A fitted model's guesses for materials that may not exist (not first-principles results)

Na6U3NbSb3O19 (P-1)
functional: ML-r²SCAN+rVV10
estimated band gap E_g: 1.59 eV

tetragonal Pt2Ni2Sn (P4/mbm), neutral nickel vacancy, Ni-rich
functional: ML-r2SCAN
E_form: 0.26 eV